# A fitted model's guesses for real and hypothetical materials

| Formula | Symmetry | System | Functional | Remark | Result |
|---|---|---|---|---|---|
| rubidium palladium platinum fluoride (Rb3PdPtF9) | Cc, no. 9 | - | ML-DFT-r2SCAN | - | energy separation to the next conduction band 0.05 eV |
| film of PtBi2 on BP(110) | - | - | ML-r²SCAN with HSE06 band edges | this method failed a lab check | p-type SBH 0.70 eV |
| GaPPd16Y4 | Pnnm, no. 58 | - | ML-DFT-r2SCAN | - | volume 16.8 Å³ per atom |
| magnesium uranium nitride (Mg3UN4) | I4/mmm, no. 139 | - | ML-r²SCAN shifted to the HSE06 gap | - | direct absorption coefficient at 589 nm 0.0 per μm |
| CrS2Se4Tm2 | P4/nmm, no. 129 | - | ML-r²SCAN+rVV10 | - | volume-normalized absorption cross section of a small nanosphere in water (400–700 nm) 19.8 μm²/μm³ |
| barium lithium telluride (BaLi3Te3) | P63/m, no. 176 | - | ML-r²SCAN+rVV10 | - | figure of merit ρ0λ 51.3 ×10⁻¹⁶ Ω m² |
| Ag2GaBSe4 | I-4 | at 300 K | ML-DFT-r2SCAN | - | frequency ω at which the normalized cumulative κL reaches 50% 37.3 cm-1 |
| intermetallic La2Ga4Ni3Ir2 | P4mm, no. 99 | - | ML-DFT-r2SCAN | - | plasmonic FOM (−Re ε/Im ε) at 633 nm 0.21 |
| silver nickel indium oxide (AgNiIn2O4) | P-6m2, no. 187 | - | ML-DFT-r2SCAN | - | largest phonon frequency in the Brillouin zone 623 cm-1 |
| intermetallic Zr5Ni2Rh | I4/mcm, no. 140 | - | ML-DFT-r2SCAN | - | plasmonic FOM (−Re ε/Im ε) at 633 nm 0.18 |
| Lu2O3(110) [Ia-3]/InTe2(0001) [P63/mmc] stack | - | - | ML-r²SCAN+rVV10 | - | shortest nearest-neighbour distance across the interface 2.85 Å |
| zinc gallium carbide (ZnGa2C4) | I-4, no. 82 | C interstitial (C_i) | ML-r²SCAN+rVV10 with HSE06 band edges | further charges may be stable | donor ionization energy (+1/0) 1.23 eV |
| radium cadmium ruthenium oxide (Ra2CdRuO6) | Fm-3m, no. 225 | - | ML-DFT-r2SCAN | - | wavelength of the dip in reflectivity 448 nm |
| Te8H12Cu2O8Nb2 | P21/c | (011) surface | ML-r²SCAN+rVV10 | - | half the trace of the surface stress tensor (tensile positive) 0.07 N/m |
| intermetallic LaRh3Al2 | P6/mmm, no. 191 | - | ML-DFT-r2SCAN | - | imaginary part of the dielectric constant due to interband transitions at 0.5 eV 40.4 |
| intermetallic MgHfPtCu | F-43m, no. 216 | - | ML-DFT-r2SCAN | - | absorptive part ε2 of the interband dielectric function averaged from 800 to 2500 nm 34.4 |